Source of all values: a machine-learned model estimating the named method's output, not calculations or measurements. Some random noise has been added.

The ML-predicted r²SCAN+rVV10 work of separation for MoSi2(110) (molybdenum disilicide structure) coated with Bi(0001), with 1 ML of Cl at the boundary (remark: this method has passed no lab check, and failed one on pairs that react) is 0.6 J m-2.
In the case of the V_Al–Cd_Al pair in zinc-blende AlAs, the complex binding energy for neutral pair from neutral constituents (isolated defects minus complex) from ML-predicted HSE06 is 0.7 eV.
Note on V(110) in contact with Hf-terminated SrHfO3(101) (orthorhombic perovskite structure) across an interface containing 1.3e15 F atoms per square centimetre (remark: not checked against measurements): relaxed work of separation (cost per unit area of detaching the film, with the impurity on the more favourable face) with ML-predicted r2SCAN is about 0.45 J m-2.
[ML-predicted r2SCAN] The relaxed separation work for the CuAu(101)/NaF(001) (rock salt structure) stack with Mg at a coverage of 2/3 ML between the layers (remark: not checked against measurements) is about 0.1 J m-2.
Our ML-predicted r2SCAN estimate of the segregation energy (best interface site versus semiconductor bulk, negative values favour pile-up) for Ta at an interstitial site at the plane of contact between Ti2AlC and SiGe(001) (remark: an idealized interface) is -3.62 eV.
With exchange and correlation described by ML-predicted HSE06, the binding energy (positive if they attract) (between neutral defects) for the S–P complex (S_N–P_N) in β-silicon nitride (P6₃/m) is 1.5 eV.
